# Output of a DFT surrogate for possibly hypothetical materials (not first-principles results)

ML-r2SCAN predicts that K2Cr3Te4 (Pm-3m) has an incompressibility of 29 GPa.
ML-HSE06 gives As₃B₂₂Te₄ (No. 166) a predicted band gap of 2.8 eV.
ML-HSE06 gives the point defect Mnᵢ in BeCaMnP₂ (No. 11) (remark: further charges may be stable) a (+/0) thermodynamic transition level above the valence band edge of 1.1 eV.
ML-HSE06+SOC gives a ZnSe/Ge₁₋ₓSnₓ (x = 0.09375) heterostructure (substrate: Si₀.₇₅Ge₀.₂₅(001)) (remark: this method failed a lab check) a valence-band offset (ZnSe minus Ge₀.₉₀₆₂₅Sn₀.₀₉₃₇₅) of -1.7 eV.
ML-r2SCAN+D3 predicts that amorphous Ge41Te9Ga50 (remark: a learned potential made the glass) has a predicted E_gap (excl. tail states) of 1.4 eV.
ML-r2SCAN+rVV10 predicts that AgCd₂GaS₄(100) covered by Sc₂C(0001) (remark: this method failed a lab check) has an ideal work of separation (W_sep) of 2.7 J m-2.
ML-r2SCAN+rVV10 with HSE06 band edges predicts that a HfTe₃(001)/YOF(0001) Schottky contact (remark: this method failed a lab check) has a barrier height ΦBn of 4.3 eV.
ML-r2SCAN+rVV10 predicts that Al₂Mg₃P₄ (No. 111) has an effective mass of electrons of 0.4 m_0.
ML-r2SCAN predicts that Fr₆STe₂ (No. 139) has a r2SCAN-calculated ε_inf of 3.9.
ML-r2SCAN+rVV10 gives Fm-3m Tl2PtCl6(111) on I4/mmm Ba2ZrO4(001) (remark: this method failed a lab check) an ideal work of separation (W_sep) of 0.4 J m-2.
ML-r2SCAN gives MoV on amorphous HfO2 (remark: a learned potential made the glass; this method failed a lab check) a gate electrode EWF of 3.8 eV.
ML-r2SCAN+rVV10 gives AgCaLaSe₃ (No. 11) (at a temperature of 300 K) a κL (isotopically pure) of 1.4 W/mK.
ML-r2SCAN predicts that crystalline HfN on an a-HfO₂ substrate (remark: a learned potential made the glass; this method failed a lab check) has a gate electrode EWF of 3.5 eV.
ML-r2SCAN predicts that Al₁₆Cr₁₀Cu₁₅Ta₃Zn₁₂(041) (No. 65) has an E_surf of 1.7 J m-2.
ML-HSE06 predicts that Cr₂O₄Sr (No. 4) has a static relative permittivity of 11.
ML-r2SCAN+U predicts that MnO₁₂Sb₄ (No. 167) has an incompressibility of 142 GPa.